Rough figures, taken from calculations and perturbed at random

Crystal; Case; Theory; Energy of the +1/0 transition below the conduction band bottom [eV]
β-Ga2O3; interstitial Li atom and one N atom in place of a host O atom on neighbouring sites; approximate HSE06; 2.24